Machine-learning estimates, not calculations

{"formula": "GaPO4 (10-12) [P3121] with a Pt2Si (112) [I4/mmm] overlayer", "xc": "estimated r²SCAN+rVV10", "remark": "this method failed a lab check: work of separation", "work of interfacial separation [J m⁻²]": 1.26}
{"formula": "V(110) on SiO2(110) (rutile structure)", "xc": "estimated r²SCAN+rVV10", "remark": "this method failed a lab check: a work of adhesion's change between two substrates", "work of separation (WoS) [J m⁻²]": 2.11}
{"formula": "I4/mmm TiAl3(001) on C2/m Sc2Si2O7(110)", "xc": "estimated r²SCAN+rVV10", "remark": "this method failed a lab check: work of separation", "work of interfacial separation [J m⁻²]": 1.28}
{"formula": "K2PtCl6 (111) [Fm-3m] with a RbErO2 (0001) [R-3m] overlayer", "xc": "estimated r²SCAN+rVV10", "work of interfacial separation [J m⁻²]": 0.47}